| Formula | Symmetry | Theory | Hole effective mass [m_e] |
|---|---|---|---|
| K4W2OCl10 | I4/mmm | ML-r²SCAN | 5.0 |
| orthorhombic InGa4As5 | #44 | ML-r2SCAN+rVV10 | 0.36 |